Machine-learning estimates, not calculations

Im-3 IrAs<sub>3</sub>(100) deposited on Fm-3m SnF<sub>3</sub>(100) / ML-estimated r2SCAN+rVV10 / work of interfacial separation 0.4 J/m^2